Machine-learning estimates, not calculations

[estimated r²SCAN+rVV10] NdRhO₃(100) covered by Rh₂P(110) (remark: this method failed a lab check: work of separation): work per unit area to separate the interface into two free surfaces = 2.24 J/m²
[estimated r²SCAN+rVV10] Pm-3m TmIn3(111) on I4/mmm In(110): work per unit area to separate the interface into two free surfaces = 1.28 J/m²
[estimated r²SCAN+rVV10] MgGeAs₂(001) covered by bcc W(110) (remark: this method failed a lab check: work of separation): work per unit area to separate the interface into two free surfaces = 2.91 J/m²
[estimated r²SCAN+rVV10] Pm-3n Mo3Si(100) on Fm-3m Co(100): work per unit area to separate the interface into two free surfaces = 4.85 J/m²
[estimated r²SCAN+rVV10] Nb(110)–BeAl₂O₄(101) interface (remark: this method failed a lab check: a work of adhesion's change between two substrates): reversible work per unit area to separate the interface into two free surfaces = 2.08 J/m²
[estimated r²SCAN+rVV10] Pd₃Sn(111) covered by Co₂AlSi₂(011̄1): work per unit area to separate the interface into two free surfaces = 2.74 J/m²
[estimated r²SCAN+rVV10] SrSiO₃(111̄) covered by InAs(110): work per unit area to separate the interface into two free surfaces = 0.63 J/m²
[estimated r²SCAN+rVV10] Bi₂Te₂Se(0001) covered by Cr₃C(010) (remark: this method failed a lab check: work of separation): work per unit area to separate the interface into two free surfaces = 2.27 J/m²
[estimated r²SCAN+rVV10] Zr₃GeO₈(001) covered by LuRh₂(100) (remark: this method failed a lab check: work of separation): work per unit area to separate the interface into two free surfaces = 2.75 J/m²
[estimated r²SCAN+rVV10] P-62m SrP(10-10) on Pnma Sb2Se3(100): work per unit area to separate the interface into two free surfaces = 0.79 J/m²
[estimated r²SCAN+rVV10] Ta₂Se(001) covered by HfSi(210): work per unit area to separate the interface into two free surfaces = 0.64 J/m²
[estimated r²SCAN+rVV10] P6/mmm BaAg5(0001) on Fm-3m Al(111): work per unit area to separate the interface into two free surfaces = 1.88 J/m²
[estimated r²SCAN+rVV10] Pd(111) covered by Pd₅B₂(100): work per unit area to separate the interface into two free surfaces = 3.74 J/m²
[estimated r²SCAN+rVV10] AgTcO₄(112) covered by Mg₂Sn(110): work per unit area to separate the interface into two free surfaces = 1.72 J/m²
[estimated r²SCAN+rVV10] Pm(0001) covered by TaB₂(101̄1): work per unit area to separate the interface into two free surfaces = 2.96 J/m²
[estimated r²SCAN+rVV10] Ca₄Bi₂O(001) covered by Mo₂N(001) (remark: this method failed a lab check: work of separation): work per unit area to separate the interface into two free surfaces = 1.17 J/m²
[estimated r²SCAN+rVV10] NdZn(100) covered by Rh(100): work per unit area to separate the interface into two free surfaces = 4.39 J/m²
[estimated r²SCAN+rVV10] I4/mcm CuAl2(211) on Imm2 Cu2GeTe3(121): work per unit area to separate the interface into two free surfaces = 1.27 J/m²
[estimated r²SCAN+rVV10] TeO₂(101) covered by HfH₂(101) (remark: this method failed a lab check: work of separation): work per unit area to separate the interface into two free surfaces = 2.05 J/m²
[estimated r²SCAN+rVV10] Al(111)–V-terminated V₂AlC(0001) interface (remark: this method has passed no lab check, and failed one on pairs that react): reversible work per unit area to separate the interface into two free surfaces = 4.38 J/m²
[estimated r²SCAN+rVV10] NdAlO₃(112̄0) covered by ScNiSb(110): work per unit area to separate the interface into two free surfaces = 1.41 J/m²
[estimated r²SCAN+rVV10] AgIn₅Se₈(001) covered by NbO(100) (remark: this method failed a lab check: work of separation): work per unit area to separate the interface into two free surfaces = 2.33 J/m²
[estimated r²SCAN+rVV10] Dy(0001) covered by 1T'-MoTe₂(001): work per unit area to separate the interface into two free surfaces = 1.93 J/m²
[estimated r²SCAN+rVV10] ZrSi(001) covered by CoSn(0001): work per unit area to separate the interface into two free surfaces = 3.56 J/m²
[estimated r²SCAN+rVV10] W(110) on Ta-ended TaB2(0001) (aluminium diboride structure) (remark: this method has passed no lab check, and failed one on pairs that react): reversible work per unit area to separate the interface into two free surfaces = 5.9 J/m²
[estimated r²SCAN+rVV10] Fm-3m Ac(111) on P-3m1 TiS2(0001) (remark: this method failed a lab check: work of separation): work per unit area to separate the interface into two free surfaces = 2.24 J/m²
[estimated r²SCAN+rVV10] Au(111)–Mg-terminated KMgF₃(001) interface (remark: this method failed a lab check: a work of adhesion's change between two substrates): reversible work per unit area to separate the interface into two free surfaces = 0.47 J/m²
[estimated r²SCAN+rVV10] Nb₃S₄(101̄0) covered by Pb(110): work per unit area to separate the interface into two free surfaces = 1.37 J/m²
[estimated r²SCAN+rVV10] Fe₃O₄(100) covered by ThGe(100): work per unit area to separate the interface into two free surfaces = 2.2 J/m²
[estimated r²SCAN+rVV10] Na(110) on LaInO3(001) (orthorhombic perovskite structure) (remark: this method failed a lab check: a work of adhesion's change between two substrates): reversible work per unit area to separate the interface into two free surfaces = 1.16 J/m²
[estimated r²SCAN+rVV10] Fdd2 Y3Ge5(010) on Pnma GeS(100) (remark: this method failed a lab check: work of separation): work per unit area to separate the interface into two free surfaces = 0.68 J/m²
[estimated r²SCAN+rVV10] NbAu₂(101̄0) covered by PdSb₂(111): work per unit area to separate the interface into two free surfaces = 3.22 J/m²